Surrogate-model predictions

When Fm-3m ScAs(100) on I41/a BaWO4(001) is calculated with ML-estimated r2SCAN+rVV10 (remark: this method failed a lab check: work of separation), the work of interfacial separation is 1.16 J m-2.
When NiAs-type rhodium monotelluride (10-10) on a cubic barium zirconate (100) substrate is calculated with ML-estimated r2SCAN+rVV10 (remark: this method failed a lab check: work of separation), the work of interfacial separation is 0.44 J m-2.
We ran ML-estimated r2SCAN+rVV10 on wurtzite-derived Zn<sub>2</sub>PN<sub>3</sub>(100) on a palmierite-type strontium orthovanadate (01-12) substrate and found that its work of interfacial separation is 1.09 J m-2.
When trigonal IrGe<sub>4</sub>(0001) on a cubic PtSn<sub>2</sub>(111) substrate is calculated with ML-estimated r2SCAN+rVV10, the work of interfacial separation is 1.62 J m-2.
We ran ML-estimated r2SCAN+rVV10 on monoclinic CuAl(10-1) on an antifluorite diiridium phosphide (100) substrate and found that its work of interfacial separation is 5.3 J m-2.
When Pm-3m LaSn3(110) on P2/c ZnWO4(010) is calculated with ML-estimated r2SCAN+rVV10 (remark: this method failed a lab check: work of separation), the work of interfacial separation is 0.87 J m-2.
We ran ML-estimated r2SCAN+rVV10 on tetragonal yttrium tetraboride (100) on a hexagonal scandium diboride (0001) substrate and found that its work of interfacial separation is 3.32 J m-2.
When cubic iron(110) on a tetragonal titanium hydride (101) substrate is calculated with ML-estimated r2SCAN+rVV10, the work of interfacial separation is 3.66 J m-2.
We ran ML-estimated r2SCAN+rVV10 on fcc copper(111) on a stannite Cu<sub>2</sub>CdSnTe<sub>4</sub>(101) substrate (remark: this method failed a lab check: work of separation) and found that its work of interfacial separation is 1.54 J m-2.
We ran ML-estimated r2SCAN+rVV10 on hexagonal tungsten carbide (10-10) on a cubic chromium nitride (100) substrate (remark: this method failed a lab check: work of separation) and found that its work of interfacial separation is 2.52 J m-2.
When trigonal thulium oxysulfide (0001) on a hexagonal zinc sulfide (10-10) [4H polytype] substrate is calculated with ML-estimated r2SCAN+rVV10, the work of interfacial separation is 0.8 J m-2.
When Fd-3m ZnAl2S4(100) on I-42d SiO2(001) is calculated with ML-estimated r2SCAN+rVV10, the work of interfacial separation is 2.32 J m-2.